Estimated by a model fitted to DFT

diamond cubic Si, K_i defect adjacent to one Na atom in an interstitial position by estimated HSE06 -> equilibrium binding energy at the conduction band's bottom -0.25 eV
wurtzite AlN, Na_Al-Mn_i pair by surrogate HSE06 -> binding energy of the +2 complex 2.74 eV
hexagonal GaN, nearest-neighbour configuration of substitutional Sn on the Ga site and F at an interstitial site by ML-estimated HSE06 -> complex binding energy with E_F at mid-gap 0.62 eV
Hf0.5Zr0.5O2 in hafnia's polar orthorhombic form, with Hf and Zr in alternate (001) planes, nearest-neighbor pair of sulfur at an oxygen site and a Ge_Hf substitution by ML-HSE06 -> binding energy in the neutral charge state 1.38 eV
monoclinic ZrO2, one Ca atom in place of a host Zr atom immediately neighbouring Fe at a site normally held by Zr by ML-estimated HSE06 -> E_B (neutral) 0.73 eV
zinc-blende GaP (F-43m), substitutional O on the P site adjacent to one K atom in an interstitial position by surrogate HSE06 -> neutral complex dissociation energy 1.8 eV
alpha-quartz SiO2 (P3221), Ca_Si substitution paired with a vacant O site by surrogate HSE06 -> pair binding energy for a Fermi level at mid-gap 3.11 eV
beta-Ga2O3, substitutional P on the O sublattice beside Na at a Ga site by estimated HSE06 -> binding energy with the Fermi level at the host's own trapped hole's level 5.38 eV
alpha-Al2O3 (R-3c), Cd_Al-O_i complex by surrogate HSE06 -> binding energy for Cd_Al(+1) + O_i(+1) → Cd_Al–O_i(+2) 0.37 eV
bixbyite In2O3, Zn substituting for In and a single Cr interstitial on neighbouring sites by ML-HSE06 -> neutral-state association energy 2.85 eV
crystalline InGaZnO4, with Ga and Zn ordered in rows, Re on the Ga site next to an O_i interstitial by estimated HSE06 -> energy lowering upon pairing, Re_Ga(+4) + O_i(0) → Re_Ga–O_i(+4) 0.2 eV
4H-SiC, Cr on C's site next to interstitial N by ML-estimated HSE06 -> binding energy of the neutral pair 1.21 eV
zinc-blende ZnSe (F-43m), complex of the Li_Zn substitutional defect and the Sn-on-Zn substitution at nearest-neighbour separation by ML-predicted HSE06 -> binding energy of the complex formed via Li_Zn(-1) + Sn_Zn(+2) → Li_Zn–Sn_Zn(+1) 0.8 eV
monoclinic HfO2, nearest-neighbour pair of a single Ca atom replacing Hf and Ca on the Hf sublattice by surrogate HSE06 -> complex binding energy with E_F at the conduction band's bottom -0.78 eV
tungstenite (WS2) (P63/mmc), Re at a site normally held by W in the first coordination shell of a vacancy on the S sublattice by ML-predicted HSE06 -> stabilization energy of the pair in Re_W(+1) + v_S(0) → Re_W–v_S(+1) 0.02 eV
Ge-I, Mn atom at an interstitial site paired with an extra, interstitial Ni atom by estimated HSE06 -> binding energy with the Fermi level at the conduction band's bottom 0.34 eV
hexagonal La2O3, Na_La-Na_i complex by ML-predicted HSE06 -> binding energy (positive if they attract) (between neutral defects) 4.42 eV
ZB GaAs, tungsten atom occupying a gallium site beside beryllium at a gallium site by surrogate HSE06 -> binding energy (positive if they attract) (between neutral defects) 1.3 eV
C (Fd-3m), interstitial Cu next to interstitial vanadium (V, which isn't a vacancy) by ML-predicted HSE06 hybrid DFT -> binding energy (positive if they attract) (Fermi level at mid-gap) 1.43 eV
rutile SnO2, Be_Sn-Ti_Sn complex by estimated HSE06 -> binding energy (positive if they attract) (between neutral defects) 0.57 eV
rutile (TiO2), 1NN complex of a single Cl atom replacing O with W substituting for Ti by surrogate HSE06 -> binding energy of the pair in charge state 0 0.19 eV
zinc-blende InP, As at a P site next to P on the In site by ML-predicted HSE06 -> binding energy (positive if they attract) (As_P(0) + P_In(0) → As_P–P_In(0)) 0.6 eV
wurtzite BeO, nearest-neighbour configuration of substitutional As on the Be site and N at an interstitial site by ML-predicted HSE06 -> binding energy (positive if they attract) (As_Be(+1) + N_i(-1) → As_Be–N_i(0)) 2.24 eV
cubic BAs (F-43m), nearest-neighbour pair of Nb substituting for B and a single P atom replacing As by estimated HSE06 -> reaction energy gain for Nb_B(0) + P_As(0) → Nb_B–P_As(0) 0.44 eV
h-BN (P63/mmc), Be substituting for B paired with Li replacing a B atom by ML-predicted HSE06 -> binding energy with the Fermi level at the valence band's top 1.78 eV
B4 ZnO, Be on Zn's site next to Ta on Zn's site by ML-HSE06 -> binding energy with the Fermi level at mid-gap 0.2 eV
rhombohedral LaAlO3 (R-3c), complex of Sn on the La sublattice and the Al monovacancy at nearest-neighbour separation by ML-HSE06 -> association energy for Sn_La(+1) + v_Al(+1) → Sn_La–v_Al(+2) 0.53 eV
fluorite CaF2, F on Ca's site next to Sc on Ca's site by ML-HSE06 -> equilibrium binding energy at the conduction band's bottom 0.65 eV